Surrogate-model predictions for possibly hypothetical materials (not calculations):

* AlZr₂Ge₂ (P4/mbm, no. 127): ML-r2SCAN meta-GGA Young's modulus (Y) 150 GPa
* Sn₃InPt₂Sr₂ (Cm, no. 8): ML-r2SCAN meta-GGA Young's modulus (Y) 77 GPa
* BaCaSi (F-43m): ML-r2SCAN meta-GGA Young's modulus (Y) 42 GPa
* SmRh2P (Cmcm): ML-r2SCAN meta-GGA Young's modulus (Y) 177 GPa
* Ni₉CuSi₂ (P4/mmm, no. 123): ML-r2SCAN meta-GGA Young's modulus (Y) 264 GPa
* CsAsF₆ (R3̄, no. 148): ML-r2SCAN meta-GGA Young's modulus (Y) 16 GPa
* IrRh₄Al (Cmmm, no. 65): ML-r2SCAN meta-GGA Young's modulus (Y) 347 GPa
* Ni₂Nb₃Hf₂ (C2/m, no. 12): ML-r2SCAN meta-GGA Young's modulus (Y) 141 GPa